Compound  Theory  Remark  Result
amorphous Ti0.7Y0.3O1.85 on InSb  ML-r2SCAN with hybrid band edges  a learned potential made the glass; this method failed a lab check  CBO (Ti₀.₇Y₀.₃O₁.₈₅ minus InSb) 2.07 eV
amorphous Hf₀.₁Zr₀.₉O₂/ML WSe₂ heterojunction  ML-r2SCAN with hybrid band edges  a learned potential made the glass; this method failed a lab check  CBO (Zr₀.₉Hf₀.₁O₂ minus WSe₂) 1.08 eV
amorphous Ge₂Nb₂O₇/GaN heterojunction  ML-r2SCAN with hybrid band edges  a learned potential made the glass; this method failed a lab check  CBO (Ge₂Nb₂O₇ minus GaN) 1.05 eV
amorphous Si₀.₆Zr₀.₄O₁.₄₅N₀.₃₆/Si₃Ge heterojunction  ML-r2SCAN with hybrid band edges  a learned potential made the glass; this method failed a lab check  CBO (Si₀.₆Zr₀.₄O₁.₄₅N₀.₃₆ minus Si₃Ge) 1.81 eV
amorphous Ir0.9La0.1O1.95 on 4H-SiC  ML-r2SCAN with hybrid band edges  a learned potential made the glass; this method failed a lab check  CBO (Ir₀.₉La₀.₁O₁.₉₅ minus 4H-SiC) 0.18 eV
amorphous Ta₀.₇Sr₀.₃O₂.₀₅/GaN heterojunction  ML-r2SCAN with hybrid band edges  a learned potential made the glass; this method failed a lab check  CBO (Ta₀.₇Sr₀.₃O₂.₀₅ minus GaN) 1.72 eV
amorphous TiO₂/GaP heterojunction  ML-r2SCAN with hybrid band edges  a learned potential made the glass; this method failed a lab check  CBO (TiO₂ minus GaP) 0.04 eV
amorphous Be₀.₅Si₀.₅O₁.₀₉N₀.₂₇/GaN heterojunction  ML-r2SCAN with hybrid band edges  a learned potential made the glass; this method failed a lab check  CBO (Be₀.₅Si₀.₅O₁.₀₉N₀.₂₇ minus GaN) 3.49 eV
amorphous Ta0.6Y0.4O2.1 on monolayer WSe2  ML-r2SCAN with hybrid band edges  a learned potential made the glass; this method failed a lab check  CBO (Ta₀.₆Y₀.₄O₂.₁ minus WSe₂) 1.08 eV
amorphous Mg₀.₈P₀.₂O₁.₃/Si heterojunction  ML-r2SCAN with hybrid band edges  a learned potential made the glass; this method failed a lab check  CBO (Mg₀.₈P₀.₂O₁.₃ minus Si) 2.17 eV
amorphous TbN₀.₃₉O₀.₉₁/4H-SiC heterojunction  ML-r2SCAN with hybrid band edges  a learned potential made the glass; this method failed a lab check; 4f levels left out  CBO (Tb₁O₀.₉₁N₀.₃₉ minus 4H-SiC) -0.46 eV
amorphous Hf₀.₆Tb₀.₄O₁.₈/GaN heterojunction  ML-r2SCAN with hybrid band edges  a learned potential made the glass; this method failed a lab check; 4f levels left out  CBO (Hf₀.₆Tb₀.₄O₁.₈ minus GaN) 1.74 eV
amorphous Si₀.₈Mg₀.₂O₁.₈/GaAs heterojunction  ML-r2SCAN with hybrid band edges  a learned potential made the glass; this method failed a lab check  CBO (Si₀.₈Mg₀.₂O₁.₈ minus GaAs) 3.50 eV
amorphous Hf₀.₇P₀.₃O₁.₈₄N₀.₂/GaN heterojunction  ML-r2SCAN with hybrid band edges  a learned potential made the glass; this method failed a lab check  CBO (Hf₀.₇P₀.₃O₁.₈₄N₀.₂ minus GaN) 2.50 eV
amorphous Al0.9Ba0.1O1.05N0.26 on Ge  ML-r2SCAN with hybrid band edges  a learned potential made the glass; this method failed a lab check  CBO (Al₀.₉Ba₀.₁O₁.₀₅N₀.₂₆ minus Ge) 2.45 eV
amorphous Y2O3 on InAlAs2  ML-r2SCAN with hybrid band edges  a learned potential made the glass; this method failed a lab check  CBO (Y₂O₃ minus InAlAs₂) 1.57 eV